# Neural-network predictions for known or invented materials (not simulated directly)

Calculations on Ti3CrSiIr3Au4 (P-1) with ML-DFT (r2SCAN) yield an estimated band gap E_g of 0.0 eV.

With ML-r2SCAN+rVV10, we obtain for tetragonal CsAlSe2 (I4/mcm) (remark: without LO-TO splitting) a highest phonon wavenumber at q = 0 (without LO–TO splitting) of 407 1/cm.

With ML-DFT (r2SCAN), we obtain for orthorhombic DyVNi4 (Cmmm) a shear modulus μ of 74 GPa.

With ML-DFT (r2SCAN), we obtain for hexagonal Hf3Pd2CuZn3 (P-62m) a bulk modulus K of 145 GPa.

With ML-DFT (r2SCAN), we obtain for crystalline Ta3Ir on amorphous ZrO2 with 4.5 O/nm² between them (remark: a learned potential made the glass; this method failed a lab check) an effective metal work function of 4.0 eV.

Calculations on monoclinic WO2I2 (tungsten(VI) dioxydiiodide) (Cc) with ML-hybrid DFT (HSE06) yield an estimated band gap E_g of 0.8 eV.

Calculations on the AlAs0.8125P0.1875/In0.25Al0.75P interface grown on GaAs0.8125P0.1875(001) with ML-HSE06+SOC (remark: this method failed a lab check) yield a valence band offset E_v(AlAs0.8125P0.1875) − E_v(In0.25Al0.75P) of 0.3 eV.

With ML-DFT (r2SCAN), we obtain for amorphous Co78Mg22 oxide (remark: a learned potential made the glass) a static dielectric constant ε_0 of 13.

Calculations on amorphous Al62Mo28Hf6Si4 oxide with ML-r2SCAN+rVV10 (remark: a learned potential made the glass) yield an E of 108 GPa.

With ML-r2SCAN+rVV10, we obtain for amorphous Ge13Ag22La39S26 (remark: a learned potential made the glass) a mass density of 6.5 g cm⁻³.

Calculations on K4CdO3 (Imm2) with ML-DFT (r2SCAN) yield an optical dielectric constant calculated with r2SCAN of 3.2.

Calculations on monoclinic SrFe2(SeO3)4 (P2/m) with ML-r2SCAN+U (remark: without LO-TO splitting) yield a highest phonon wavenumber at q = 0 (without LO–TO splitting) of 869 1/cm.

With ML-r2SCAN+rVV10 with HSE06 band edges, we obtain for a film of Zr3GeO8(001) (I-42m) on AlSb(100) (F-43m) a valence band offset E_v(Zr3GeO8) − E_v(AlSb) of -4.2 eV.

With ML-r2SCAN, from the Fermi surface, we obtain for orthorhombic PrPa2Ag3 (Cmcm) an average Drude plasma frequency of 2.6 eV.

With ML-DFT (r2SCAN), we obtain for the (001) facet of tetragonal ZnIn2O4 (zinc indate) (I-4) a CH3 adsorption energy using the regularized-restored SCAN (r²SCAN) functional of 0.5 eV.

Calculations on O vacancy in Hf2GeO6 (P-31c) with ML-hybrid DFT (HSE06) (remark: further charges may be stable) yield a transition level ε(-/0) measured from the VBM of 5.0 eV.